According to ML-HSE06, monoclinic RuPbF<sub>6</sub> (No. 5) has a high-frequency dielectric constant of 2.86. At the ML-r²SCAN level, CCdCl2O3Zn (P1, triclinic) shows a high-frequency dielectric constant of 2.86. At the ML-r²SCAN level, monoclinic C<sub>3</sub>H<sub>5</sub>N<sub>3</sub>S (No. 14) shows a high-frequency dielectric constant of 2.99. According to ML-HSE06, monoclinic NaAsS<sub>2</sub> (No. 14) has a high-frequency dielectric constant of 5.08. According to ML-r²SCAN, hexagonal AlNaF<sub>4</sub> (No. 189) has a high-frequency dielectric constant of 1.87. According to ML-r²SCAN+U and HSE06, rhombohedral Fe<sub>2</sub>CrAlCl<sub>6</sub>F<sub>6</sub> (No. 148) has a high-frequency dielectric constant of 3.01. According to ML-r²SCAN+U and HSE06, monoclinic Mo<sub>2</sub>MgBa<sub>3</sub>O<sub>9</sub> (No. 5) has a high-frequency dielectric constant of 5.14. According to ML-HSE06, trigonal Y<sub>2</sub>GeF<sub>2</sub> (No. 164) has a high-frequency dielectric constant of 10.3.